Machine-learning estimates, not calculations

- Ge-I, P–Be complex (P_Ge–Beᵢ): ML-estimated HSE Eb (isolated defects minus complex) for Fermi energy at the valence band edge -0.31 eV
- baddeleyite-type HfO₂, As–Si complex (As_Hf–Si_Hf): ML-HSE Eb (isolated defects minus complex) for (As_Hf-Si_Hf)⁻ formed from As_Hf⁻ + Si_Hf⁰ 0.53 eV
- zinc blende GaAs in F-43m, C–Ta complex (C_Ga–Ta_Ga): ML-HSE Eb (isolated defects minus complex) for (C_Ga-Ta_Ga)⁺ formed from C_Ga⁺ + Ta_Ga⁰ 0.32 eV
- wurtzite AlN in P63mc, Sr on Al's site next to interstitial N: surrogate HSE Eb (isolated defects minus complex) for (Sr_Al-Nᵢ)⁺ formed from Sr_Al⁰ + Nᵢ⁺ 1.29 eV
- cubic Sc₂O₃ in Ia-3, complex of Sn at the Sc position and Na at the Sc position: ML-HSE Eb (isolated defects minus complex) for neutral defects 4.22 eV
- zinc-blende AlAs in F-43m, Cd on Al's site next to interstitial Li: ML-HSE Eb (isolated defects minus complex) for neutral defects 2.63 eV
- alpha-quartz SiO₂ in P3₂21, S–C complex (S_O–Cᵢ): ML-HSE Eb (isolated defects minus complex) for (S_O-Cᵢ)²⁺ formed from S_O⁰ + Cᵢ²⁺ 1.25 eV
- cuprite Cu₂O, Ge–O complex (Ge_Cu–Oᵢ): ML-HSE Eb (isolated defects minus complex) for (Ge_Cu-Oᵢ)⁻ formed from Ge_Cu⁰ + Oᵢ⁻ 1.31 eV
- cubic Y2O3 in Ia-3, Mg on Y's site next to S on O's site: surrogate HSE Eb (isolated defects minus complex) for neutral defects 1.71 eV
- h-BN, Ge–Mg complex (Ge_B–Mg_B): ML-predicted HSE Eb (isolated defects minus complex) for neutral defects 2.88 eV
- wurtzite GaN in P63mc, vacancy of N next to interstitial Li: estimated HSE Eb (isolated defects minus complex) for (V_N-Liᵢ)²⁺ formed from V_N⁺ + Liᵢ⁺ -0.19 eV
- ordered Hf₀.₅Zr₀.₅O₂ in Pc, Co–N complex (Coᵢ–Nᵢ), ordered alloy phase: surrogate HSE Eb (isolated defects minus complex) for (Coᵢ-Nᵢ)⁻ formed from Coᵢ⁰ + Nᵢ⁻ 0.47 eV
- monoclinic ZrO₂, N–N complex (Nᵢ–Nᵢ): ML-estimated HSE Eb (isolated defects minus complex) for Fermi energy at the conduction band edge -0.48 eV
- diamond cubic Si in Fd-3m, K–N complex (Kᵢ–Nᵢ): ML-estimated HSE Eb (isolated defects minus complex) for Fermi energy at the conduction band edge 1.21 eV
- monoclinic Ga₂O₃, La–vacancy complex (La_Ga–V_Ga): surrogate HSE Eb (isolated defects minus complex) for (La_Ga-V_Ga)⁰ formed from La_Ga⁰ + V_Ga⁰ 1.34 eV
- tetragonal SnO, C–vacancy complex (C_O–V_Sn): ML-estimated HSE Eb (isolated defects minus complex) for neutral defects 3.05 eV
- cubic In₂O₃, Al–Li complex (Al_In–Li_In): ML-predicted HSE Eb (isolated defects minus complex) for (Al_In-Li_In)²⁻ formed from Al_In⁰ + Li_In²⁻ 0.03 eV
- beta-Si₃N₄, La–Sn complex (La_Si–Sn_Si): ML-predicted HSE Eb (isolated defects minus complex) for (La_Si-Sn_Si)⁻ formed from La_Si⁻ + Sn_Si⁰ -0.04 eV
- anatase TiO₂, La–N complex (La_Ti–Nᵢ): surrogate HSE Eb (isolated defects minus complex) for (La_Ti-Nᵢ)⁻ formed from La_Ti⁻ + Nᵢ⁰ 0.22 eV
- 2H-MoS₂ in P6₃/mmc, F–Se complex (F_S–Se_S): ML-predicted HSE Eb (isolated defects minus complex) for (F_S-Se_S)⁻ formed from F_S⁻ + Se_S⁰ 0.11 eV
- diamond (C), Be–F complex (Be_C–F_C): ML-estimated HSE Eb (isolated defects minus complex) for (Be_C-F_C)⁰ formed from Be_C⁻ + F_C⁺ 5.93 eV
- InGaZnO₄ in P2/m, As–vacancy complex (As_Zn–V_Zn), ordered alloy phase: estimated HSE Eb (isolated defects minus complex) for (As_Zn-V_Zn)³⁺ formed from As_Zn³⁺ + V_Zn⁰ 0.7 eV
- 4H-SiC in P63mc, Be on C's site next to Ta on C's site: estimated HSE Eb (isolated defects minus complex) for (Be_C-Ta_C)²⁺ formed from Be_C⁺ + Ta_C⁺ 1.37 eV
- zinc blende InP in F-43m, F–Fe complex (F_P–Fe_In): ML-HSE Eb (isolated defects minus complex) for Fermi energy at mid-gap 1.18 eV